Estimated by a model fitted to DFT

ML-estimated r²SCAN+rVV10 predicts that P63/mmc NiSb(10-10) on P42/mnm RuO2(110) has a work of separation of 1.15 J/m2.
ML-estimated r²SCAN+rVV10 gives P63/mmc TiSe(10-10) on P-3m1 Ac2O3(0001) (remark: this method failed a lab check: work of separation) a work of separation of 1.04 J/m2.
ML-estimated r²SCAN+rVV10 predicts that a Pt(111) (Fm-3m)/K3As(0001) (P63/mmc) junction (remark: this method failed a lab check: work of separation) has a work of separation of 1.12 J/m2.
ML-estimated r²SCAN+rVV10 gives a DyH2(110) (Fm-3m)/TiO2(101) (I41/amd) junction (remark: this method failed a lab check: work of separation) a work of separation of 2.03 J/m2.
ML-estimated r²SCAN+rVV10 predicts that an YZn(110) (Pm-3m)/MgTe2(110) (Pa-3) junction (remark: this method failed a lab check: work of separation) has a work of separation of 2.1 J/m2.
ML-estimated r²SCAN+rVV10 predicts that a Tl(0001) coating on TiSi(001) (remark: this method has passed no lab check, and failed one on pairs that react) has a work of separation of 1.32 J/m2.
ML-estimated r²SCAN+rVV10 predicts that a KMgH3(110) (Pm-3m)/RuSb2(110) (Pnnm) junction has a work of separation of 0.63 J/m2.
ML-estimated r²SCAN+rVV10 predicts that P-62m Pd2Si(0001) on Fm-3m Rb2PbCl6(111) (remark: this method failed a lab check: work of separation) has a work of separation of 1.34 J/m2.
ML-estimated r²SCAN+rVV10 predicts that a HfMo2(111) (Fd-3m)/BeSe(110) (F-43m) junction (remark: this method failed a lab check: work of separation) has a work of separation of 1.96 J/m2.
ML-estimated r²SCAN+rVV10 predicts that a BaCu2S2(101) (Pnma)/AlAs(111)B (F-43m) junction has a work of separation of 1.21 J/m2.
ML-estimated r²SCAN+rVV10 gives a CoSi2(111) (Fm-3m)/BaZnO2(10-10) (P3121) junction (remark: this method failed a lab check: work of separation) a work of separation of 1.83 J/m2.
ML-estimated r²SCAN+rVV10 gives a Ru(10-11) (P63/mmc)/Sr3SnO(100) (Pm-3m) junction a work of separation of 2.42 J/m2.
ML-estimated r²SCAN+rVV10 gives a Nb3B4(101) (Immm)/Fe(110) (Im-3m) junction a work of separation of 4.44 J/m2.
ML-estimated r²SCAN+rVV10 gives a Cu2SnTe3(010) (Imm2)/Nb3S4(10-10) (P63/m) junction a work of separation of 1.2 J/m2.
ML-estimated r²SCAN+rVV10 predicts that a Ce(001) coating on TiN(001) (remark: this method has passed no lab check, and failed one on pairs that react) has a work of separation of 2.16 J/m2.
ML-estimated r²SCAN+rVV10 gives a ZrRu(110) (Pm-3m)/NdHg(110) (Pm-3m) junction a work of separation of 2.7 J/m2.
ML-estimated r²SCAN+rVV10 gives a CrSb(0001) (P63/mmc)/SrF2(111) (Fm-3m) junction (remark: this method failed a lab check: work of separation) a work of separation of 1.14 J/m2.
ML-estimated r²SCAN+rVV10 predicts that Fm-3m InTe(111) on P63/mmc NbSe2(0001) has a work of separation of 0.7 J/m2.
ML-estimated r²SCAN+rVV10 gives a Hf(0001) (P63/mmc)/Cu3Ge(001) (Pmmn) junction a work of separation of 3.58 J/m2.
ML-estimated r²SCAN+rVV10 gives Fm-3m Yb(100) on I4/mmm K2MgH4(001) (remark: this method failed a lab check: work of separation) a work of separation of 0.45 J/m2.
ML-estimated r²SCAN+rVV10 predicts that a ScSb(100) (Fm-3m)/La2BiO2(101) (I4/mmm) junction has a work of separation of 0.86 J/m2.
ML-estimated r²SCAN+rVV10 predicts that a CuAu(101) (P4/mmm)/InVO4(010) (Cmcm) junction (remark: this method failed a lab check: work of separation) has a work of separation of 0.88 J/m2.
ML-estimated r²SCAN+rVV10 predicts that a Sr(0001) (P63/mmc)/Ag3Sn(001) (Pmmn) junction has a work of separation of 1.61 J/m2.
ML-estimated r²SCAN+rVV10 gives a MoO2(101) (P42/mnm)/LaCu2(0001) (P6/mmm) junction a work of separation of 2.74 J/m2.
ML-estimated r²SCAN+rVV10 predicts that an YbSi2(11-20) (P6/mmm)/PdGe(011) (Pnma) junction has a work of separation of 1.72 J/m2.
ML-estimated r²SCAN+rVV10 predicts that I4/mmm NbGa3(001) on Im-3m Na(100) has a work of separation of 1.07 J/m2.
ML-estimated r²SCAN+rVV10 predicts that an Y3TaO7(100) (C2221)/CaCl2(010) (Pnnm) junction has a work of separation of 0.68 J/m2.
ML-estimated r²SCAN+rVV10 predicts that a ScPt3(100) (Pm-3m)/Al(110) (Fm-3m) junction has a work of separation of 4.34 J/m2.
ML-estimated r²SCAN+rVV10 predicts that a NbPd3(001) (I4/mmm)/NaNO3(11-20) (R-3c) junction (remark: this method failed a lab check: work of separation) has a work of separation of 1.2 J/m2.
ML-estimated r²SCAN+rVV10 gives a TiS2(0001) (P-3m1)/Ag2SeO4(001) (Fddd) junction a work of separation of 0.43 J/m2.
ML-estimated r²SCAN+rVV10 gives a Co(10-11) (P63/mmc)/PtSi(011) (Pnma) junction a work of separation of 3.34 J/m2.
ML-estimated r²SCAN+rVV10 predicts that Pm-3m SrMg(110) on I41/amd Sn(110) has a work of separation of 1.6 J/m2.